Provenance: each value below was estimated by a machine-learned model emulating the named method, and none was calculated or measured. Some random noise has been added.

The entry for Ag(001) bonded to corundum-type Al2O3(0001) with 1/3 ML of O in between (remark: not checked against measurements) records the ML-r2SCAN interfacial work of separation (both surfaces relaxed, impurity retained by the one that binds it more strongly) as 1.1 J/m².
The entry for Be on a host lattice site at the interface of amorphous Hf0.6Mg0.4O1.6 on Si(001) (remark: an idealized interface; a learned potential made the glass) records the ML-r2SCAN interfacial dopant segregation energy as about -1.1 eV.
ML-HSE06 | the nearest-neighbour pair of Pd at an interstitial site and a substitutional Sn atom in germanium | defect binding energy (pair and separate parts all uncharged, positive means bound) | 0.3 eV
With the ML-HSE06 functional, the defect-defect binding energy for the Ta_i defect adjacent to substitutional H on the Te site in ZnTe (F-43m) (remark: all defects neutral) works out to 1.62 eV.
System: the Al3Sc(111)/Ta2C(01-11) (anti-CdI2 structure) interface after the addition of Cl at a dose of 4.6e14 cm^-2 (remark: not checked against measurements); functional: ML-r2SCAN; relaxed separation energy per unit area: 0.1 J/m².
Here the pair stabilization energy (energy saved by combining two neutral defects into a neutral complex) for zinc-blende GaP containing interstitial Mn and an interstitial Ag atom as nearest neighbours is given by ML-HSE06 as about 0.4 eV.
If you need the separation energy per unit area (after relaxation, impurity kept on the side that minimizes the energy) for the Al(001)/B-ended AlB2(0001) (aluminium diboride structure) interface after the addition of O at an areal density of 6.4 nm^-2 (remark: this method has passed no lab check, and failed one on pairs that react), ML-r2SCAN+rVV10 gives 1.77 J/m2.
Density functional theory with ML-r2SCAN puts the solute segregation energy (energy with the dopant at its preferred interface site less that with it in the semiconductor) for the BaGe (relaxed from COD 2311050)/Si(111) interface with the S interstitial (remark: an idealized interface) at -3.9 eV.
The pair binding energy (energy of the isolated neutral defects minus that of the neutral pair) for the first-neighbour pair formed by one Ca atom in place of a host Mo atom and Ga at a site normally held by Mo in monolayer MoSe2, according to ML-HSE06, is 0.8 eV.
For the segregation energy (energy change on moving the dopant from inside the semiconductor to its most stable interface site) of interstitial Al placed at the Yb3Ge5 (AlB2 type with ordered vacancies)-on-Ge(111) interface (remark: an idealized interface), ML-r2SCAN yields -2.4 eV.
Going by ML-r2SCAN, the interfacial work of separation for the AgMg(110)/ScB2(10-11) (aluminium diboride structure) boundary decorated with O at a coverage of 0.17 ML (remark: not checked against measurements) should be about 1.47 J/m2.
Our ML-r2SCAN estimate of the interface segregation energy (lowest-energy interface site minus semiconductor bulk site) for a single vanadium interstitial at the interface of La3Sn7 (relaxed from COD 1563210) on SiGe(001) (remark: an idealized interface) is about -1.1 eV.
In this work, the energy of segregation (dopant at the optimal interface site minus dopant in the semiconductor) for the O interstitial at the interface of Ga on Si(110) (remark: an idealized interface) at the ML-r2SCAN level is about -0.7 eV.
For the first-neighbour pair formed by H at an interstitial site and one Y atom in place of a host Ga atom in InGaZnO4 (P2/m), the ML-HSE06 binding energy (cost of moving the two defects far apart, all species neutral) is about 0.54 eV.
Q: What is the ML-r2SCAN+rVV10 film-substrate work of separation (including relaxation, with the impurity remaining on the surface where it is more stable) for a layer of In(101) on a substrate of rock salt-type LiF(001) with a sheet density of 1.8e14 Cl atoms per cm² sandwiched between them (remark: this method failed a lab check: a work of adhesion's change between two substrates)? A: 0.3 J/m².
Checked the ML-r2SCAN segregation energy (energy change on moving the dopant from inside the semiconductor to its most stable interface site) for the Co_i defect at the SiGe(001) face beneath a layer of amorphous Hf0.7Al0.3O1.59N0.18 (remark: an idealized interface; a learned potential made the glass) and got -0.3 eV.
Result for a complex of one vacancy and two Bi and two Al on adjoining lattice sites in germanium, ML-HSE06 level, overall cluster binding energy (all species neutral, positive when more stable than the fully separated parts): 4.0 eV.
